Surrogate-model predictions for real and hypothetical materials:

YMgAuO$_3$ in R3m
functional: ML-DFT (r2SCAN)
remark: without LO-TO splitting
ω$_{max}$(Γ): 661 cm⁻¹

NiAl$_2$S$_4$ in Fd$\bar{3}$m
functional: ML-DFT (r2SCAN)
remark: without LO-TO splitting
ω$_{max}$(Γ): 443 cm⁻¹

Hf$_3$O$_3$N$_2$ in Cmc2$_1$
functional: ML-DFT (r2SCAN)
remark: without LO-TO splitting
ω$_{max}$(Γ): 803 cm⁻¹

TlLaTeS in R-3m
functional: ML-r2SCAN+rVV10
remark: without LO-TO splitting
ω$_{max}$(Γ): 219 cm⁻¹

Al$_2$V$_4$O$_{13}$ in C2/m
functional: ML-r2SCAN+U
remark: without LO-TO splitting
ω$_{max}$(Γ): 1040 cm⁻¹

Zn$_2$Cr$_2$GaNi$_2$Mo in Pm
functional: ML-DFT (r2SCAN)
remark: without LO-TO splitting
ω$_{max}$(Γ): 276 cm⁻¹

CsRbMgBeAu$_2$Se$_4$ in P$\bar{1}$
functional: ML-r2SCAN+rVV10
remark: without LO-TO splitting
ω$_{max}$(Γ): 492 cm⁻¹

FeCuO$_4$ in I4$_1$md
functional: ML-r2SCAN+U
remark: without LO-TO splitting
ω$_{max}$(Γ): 722 cm⁻¹